{"compound": "Y₂Cu₇Ga₃(10-1)", "space_group": "P2/m", "method": "ML-r²SCAN", "E_surf [J/m2]": 1.4}
{"compound": "Ni₃O(SeO₄)₂", "space_group": "P2₁/m", "system": "Li_Ni, optimal growth conditions for forming the defect", "method": "ML-r²SCAN with HSE06 band edges", "remark": "further charges may be stable", "defect formation energy with EF halfway between the VBM and CBM [eV]": 0.8}
{"compound": "K2Sr2Mo3O12", "space_group": "P213", "system": "(110) surface", "method": "ML-r²SCAN", "ionization potential (IP) [eV]": 6.6}
{"compound": "In₂₄SnGe₃Te₄₀", "space_group": "C2/c", "system": "temp. 300 K", "method": "ML-r²SCAN", "kL (no isotope scattering) [W/m·K]": 0.4}
{"compound": "Mn₂Fe₁₁Ga₃", "space_group": "P4/mmm", "method": "ML-r²SCAN", "unscreened plasma frequency [eV]": 4.1}
{"compound": "Mn₂GeSi₄O₁₂", "space_group": "C2", "method": "ML-HSE06", "predicted band gap [eV]": 4.4}
{"compound": "Ta3MoI2Br9", "space_group": "Cc", "method": "ML-r²SCAN+rVV10", "conduction-band effective mass [m₀]": 8}
{"compound": "Rh₄Ir₂Pd", "space_group": "R-3m", "method": "ML-r²SCAN", "unscreened plasma frequency [eV]": 7.6}
{"compound": "amorphous gold-nickel-germanium-silicon (27 at.% Au, 12 at.% Ni, 50 at.% Ge and 11 at.% Si)", "method": "ML-r²SCAN", "remark": "a learned potential made the glass", "mass density [g/cm3]": 9.0}
{"compound": "MgIn₂SiP₄(112)", "space_group": "I-42m", "method": "ML-r²SCAN", "ionization potential (IP) [eV]": 5.5}
{"compound": "Ti₂GaSi", "space_group": "Amm2", "method": "ML-r²SCAN", "E_f [eV per atom]": -0.7}
{"compound": "MoCrPd₆", "space_group": "P4/mmm", "method": "ML-r²SCAN", "electron-phonon resistivity at 300 K [μΩ·cm]": 32}
{"compound": "crystalline TaZr electrode on a-Al₂O₃", "method": "ML-r²SCAN", "remark": "a learned potential made the glass; this method failed a lab check", "EWF [eV]": 3.7}
{"compound": "Sr₂LaPO₆(111)", "space_group": "Fm-3m", "method": "ML-r²SCAN", "E_surf [J/m2]": 1.1}
{"compound": "Mg3V on amorphous Al2O3", "method": "ML-r²SCAN", "remark": "a learned potential made the glass; this method failed a lab check", "EWF [eV]": 3.4}
{"compound": "MnSn(BO₃)₂", "space_group": "P4/mcc", "method": "ML-r²SCAN+U", "predicted band gap [eV]": 2.5}
{"compound": "Fm-3m Na₂S (111) grown on C2/c Li₃TaO₄ (001)", "method": "ML-r²SCAN+rVV10 with HSE06 band edges", "valence band discontinuity ΔEv (positive if higher in Na₂S) [eV]": 2.0}
{"compound": "Ru electrode on a-HfSiO₄, interfacial oxygen 2 nm⁻²", "method": "ML-r²SCAN", "remark": "a learned potential made the glass", "rigid work of separation [J/m2]": 1.1}
{"compound": "Y₅Pt₂C₂(010)", "space_group": "Pnma", "method": "ML-r²SCAN+rVV10", "E_surf [J/m2]": 1.4}
{"compound": "In₄GaBi(100)", "space_group": "P4/mmm", "method": "ML-r²SCAN", "work function φ [eV]": 4.0}
{"compound": "BiMnO(AsO₄)", "space_group": "P-1", "system": "(001) surface, from the bulk band edges", "method": "ML-r²SCAN+U", "ionization potential (IP) [eV]": 6.0}
{"compound": "Al₃Tl electrode on a-HfO₂", "method": "ML-r²SCAN", "remark": "a learned potential made the glass", "rigid work of separation [J/m2]": 1.5}
{"compound": "BaIr₄Si₂", "space_group": "P4₂/mnm", "method": "ML-r²SCAN", "unscreened plasma frequency [eV]": 3.5}
{"compound": "amorphous iron-silicon-boron (54 at.% Fe, 21 at.% Si and 25 at.% B)", "method": "ML-r²SCAN", "remark": "a learned potential made the glass", "mass density [g/cm3]": 6.4}
{"compound": "P4mm BaTiO₃ (110) grown on I-42d CuInS₂ (110)", "method": "ML-r²SCAN+rVV10 with HSE06 band edges", "valence band discontinuity ΔEv (positive if higher in BaTiO₃) [eV]": -2.5}
{"compound": "Ti₃Rh(010)", "space_group": "Pmmn", "method": "ML-r²SCAN", "E_surf [J/m2]": 2.1}
{"compound": "RbNa₂BO₃", "space_group": "Pmmn", "method": "ML-r²SCAN", "conduction-band effective mass [m₀]": 0.5}
{"compound": "CuHgBe₂GaTe₅", "space_group": "C222₁", "method": "ML-HSE06", "predicted band gap [eV]": 1.6}
{"compound": "BeGe₂", "space_group": "P4₃2₁2", "system": "V_Ge", "method": "ML-HSE06", "remark": "further charges may be stable", "(0/−1) charge transition level above the VBM [eV]": 0.6}
{"compound": "amorphous germanium-silicon-antimony-selenium (32 at.% Ge, 21 at.% Si, 15 at.% Sb and 32 at.% Se)", "method": "ML-r²SCAN+D3", "remark": "a learned potential made the glass", "energy of formation [eV per atom]": 0.0}
{"compound": "I4/mcm W5Si3(110) on I-42m Cu2CdSiTe4(110)", "method": "ML-r²SCAN+rVV10", "remark": "this method failed a lab check", "W_sep [J/m2]": 2.0}
{"compound": "Zn₃Ni₄Pd₂", "space_group": "P2₁/c", "method": "ML-r²SCAN, from the Fermi surface", "average plasma frequency [eV]": 4.1}